## Pm-3m MgAu(111) on Fm-3m LaSb(100)
ML-r2SCAN+rVV10 results
remark: this method failed a lab check
W_sep: 1.34 J m-2

## cubic LaZn(111) grown on orthorhombic CaAg(010)
ML-r2SCAN+rVV10 results
remark: this method failed a lab check
W_sep: 1.54 J m-2

## orthorhombic W2C(010) grown on orthorhombic GeSe(100)
ML-r2SCAN+rVV10 results
remark: this method failed a lab check
W_sep: 2.29 J m-2

## trigonal MgCl2(0001) grown on tetragonal Cu2HgGeS4(001)
ML-r2SCAN+rVV10 results
remark: this method failed a lab check
W_sep: 0.24 J m-2

## cubic Mo(110) grown on monoclinic V2O5(001)
ML-r2SCAN+rVV10 results
remark: this method failed a lab check
W_sep: 2.90 J m-2

## hexagonal Ti3Al(10-10) grown on orthorhombic Sb2S3(100)
ML-r2SCAN+rVV10 results
remark: this method failed a lab check
W_sep: 3.11 J m-2

## Cmcm TiSi2(010) on R-3 TiNb3O6(11-20)
ML-r2SCAN+rVV10 results
remark: this method failed a lab check
W_sep: 1.76 J m-2

## rhombohedral Sb2Te3(0001) grown on cubic SiGe(110)
ML-r2SCAN+rVV10 results
remark: this method failed a lab check
W_sep: 0.69 J m-2